ML estimates for real and hypothetical materials (not calculations):

monoclinic Mg1 S3 Si1 [No. 14], (0 1 0)-oriented surface by ML-r²SCAN+rVV10 → E_surf 0.44 J/m²
In0.3125Al0.6875N/Cd0.125Zn0.875O on ZnO(10−10) by ML-HSE06+SOC (remark: this method failed a lab check) → conduction-band edge of the second layer above that of the first layer -0.48 eV